Estimates, from a fitted model

ML-estimated band-gap energy [eV]
LiGaGe0.92Si0.08 0.62
Ga3Pb2Sb3Se16 1.34
In2FeS3.9Se0.1 1.40
SbPbI0.9Br0.1O2 2.49
CaW0.69Mo0.31O4 4.34
Na3Ni6S22Ta4Yb3 1.06
AsGaHgSe 0.60
CdSe3Ti 0.64
Br2Mn0.24Pb0.76 3.27
K4Lu2Cd7Si4S20 3.24
Li16VBr3N10 2.62
Cs5LaO16W4 4.51
Al2Na2SnTe6 (Fdd2, #43) 1.38
Li2ZrP2 0.81
CdH6IrO6 2.18
SnSe0.96S0.04 0.87
BaBiBrO2 3.48
BaO8Zn7 3.19
BiFeO5Sr2 2.07
NaCdF3 6.50
Ge0.08TePb0.92 0.30
Ce0.87Eu0.13O1.925 (Fm-3m, #225) 3.02
La0.89Cd3.2Zn0.8Sb12.02 (Im-3, #204) 0.36
CuLi2NbS4 2.81